Surrogate-model predictions

{"formula": "CsCl-type ThTe(111)/cubic FeCo(110) interface", "xc": "estimated r²SCAN+rVV10", "work of separation [J/m²]": 2.97}
{"formula": "monoclinic Y2Si2O7(110)/trigonal Pr2O2S(0001) interface", "xc": "estimated r²SCAN+rVV10", "work of separation [J/m²]": 1.44}
{"formula": "La(111) deposited on berlinite-type AlPO4(10−12)", "xc": "estimated r²SCAN+rVV10", "remark": "this method failed a lab check: a work of adhesion's change between two substrates", "work of separation [J/m²]": 1.73}
{"formula": "ferroelectric orthorhombic ZrO2(100)/tetragonal KAlF4(001) interface", "xc": "estimated r²SCAN+rVV10", "work of separation [J/m²]": 0.25}